Approximate values from a learned model for known or invented materials (not calculations).

With ML-r2SCAN with hybrid band edges, we obtain for amorphous Be0.6Si0.4O1.4 on Si3Ge (remark: a learned potential made the glass; this method failed a lab check) an electron barrier of 3.08 eV.
Calculations on Sc6RhGa5 (space group Cmmm, orthorhombic) with ML-r²SCAN yield a formation energy of -0.71 eV per atom.
With ML-r²SCAN, we obtain for CsCr2CoAs7 (space group P4/nmm, tetragonal) a bulk modulus of 39.4 GPa.
Calculations on SrPdZn2 (space group I4/mmm) with ML-r²SCAN yield an estimated band gap of 0.00 eV.
With ML-r2SCAN+rVV10 with HSE06 band edges, we obtain for Fm-3m MgO(100) on Fm-3m CsF(110), fit 4 a valence offset (film less substrate) of 2.35 eV.
With ML-r2SCAN+rVV10, we obtain for Sb and Se on each other's sites in In4GeSb2Se (space group I-42m) (charge: 0) an energy to exchange two nearby atoms of -0.02 eV.
Calculations on Al0.0625Ga0.9375As0.5625Sb0.4375/In0.1875Al0.8125As0.75Sb0.25 on Zn0.125Cd0.875Se(001) with ML-HSE06 + SOC (remark: this method failed a lab check) yield an electron barrier from the first layer into the second of 0.49 eV.
With ML-r2SCAN+rVV10, we obtain for C14H32P6 (space group P-1, triclinic) a mean electron effective mass of 1.91 electron masses.
With ML-r²SCAN, we obtain for the V_Sr (q = 0) defect in ordered Ba1.5Sr1.5LiMnO6 (space group P-3m1, trigonal) (Sr-rich) a formation energy of 7.87 eV.
Calculations on Ba4La2HfO11 (space group I-42m, tetragonal) (at 300 K) with ML-r2SCAN+U yield an isotopically pure lattice thermal conductivity of 1.55 W/(m K).
Calculations on the Al0.4375In0.5625Sb–Ga0.75In0.25Sb heterointerface grown on In0.625Al0.375As(110) with ML-HSE06 + SOC (remark: this method failed a lab check) yield a hole barrier from the first layer into the second of -0.08 eV.
With ML-RPBE, we obtain for a (10-11) slab of KY4P2Se2S2 (space group P3m1, trigonal) an adsorption energy of H by RPBE of -0.31 eV.